A fitted model's guesses (not calculations).

Compound, Symmetry, System, Functional, Remark, Transition level above valence band (0/-1) [eV]
BaSi2-type BaGe2, -, aluminum dopant on a germanium site, ML-r2SCAN with HSE06 band edges, further charges may be stable, 0.30
YAsO4, I41/amd, phosphorus dopant on an oxygen site, ML-r2SCAN with HSE06 band edges, further charges may be stable, 3.94
ScSbSe3, R3m, magnesium dopant on a scandium site, ML-DFT-HSE06, further charges may be stable, 0.00
ZnAl2GeAs4, I-42m, As vacancy, ML-DD-RSH-CAM, further charges may be stable, 1.00
Ga2AgPSe2, I-4m2, nitrogen dopant on a selenium site, ML-DD-RSH-CAM, further charges may be stable, 0.55
V2MgAg2BaO8, P-3, lanthanum dopant on a barium site, ML-r2SCAN with HSE06 band edges, further charges may be stable, 4.06
GeS2O6, P21/c, nitrogen dopant on an oxygen site, ML-r2SCAN with HSE06 band edges, further charges may be stable, 2.83
AcPO4, I41/amd, phosphorus interstitial, ML-DD-RSH-CAM, further charges may be stable, 6.30
Ra2PuSiSn2O10, P-1, oxygen-site vacancy, ML-DD-RSH-CAM, further charges may be stable, 4.47
FePbO3, P4mm, hydrogen interstitial, ML-DFT-HSE06, further charges may be stable, 1.59
SnHf3O8, P2, zinc dopant on a tin site, ML-DD-RSH-CAM, further charges may be stable, 2.08
La2OCl4, P21/m, lanthanum on the chlorine site, ML-r2SCAN with HSE06 band edges, further charges may be stable, 4.84
Cu2HgSiTe2S2, C2, As on Si's site, ML-r2SCAN with HSE06 band edges, further charges may be stable, 0.88
Be3ZnSe4, P-43m, cerium dopant on a zinc site, ML-r2SCAN with HSE06 band edges, further charges may be stable, 3.49
NbAgRb2S4, Fddd, nitrogen dopant on a sulfur site, ML-r2SCAN+rVV10 with HSE06 band edges, further charges may be stable, 1.15
Zr2GeTe3O12, R3m, La on Zr's site, ML-r2SCAN with HSE06 band edges, further charges may be stable, 1.07
Rb4Th2P6Se18, P-1, boron dopant on a selenium site, ML-r2SCAN+rVV10 with HSE06 band edges, further charges may be stable, 1.29
Bi2Te2S, R-3m, antimony dopant on a tellurium site, ML-DFT-HSE06, further charges may be stable, 0.02
SnPdTh, F-43m, palladium-site vacancy, ML-DFT-HSE06, further charges may be stable, 0.25
BTe, R3m, tellurium-site vacancy, ML-DFT-HSE06, further charges may be stable, 0.90
W2Rb6O9, I4/m, carbon dopant on an oxygen site, ML-r2SCAN with HSE06 band edges, further charges may be stable, 3.29
Al2Ca3P4, C2/c, lithium dopant on a calcium site, ML-r2SCAN with HSE06 band edges, further charges may be stable, 0.02
LaKTe2, R-3m, magnesium dopant on a lanthanum site, ML-r2SCAN+rVV10 with HSE06 band edges, further charges may be stable, 0.46
TiGa4O8, C2/m, aluminum dopant on a titanium site, ML-r2SCAN with HSE06 band edges, further charges may be stable, 1.29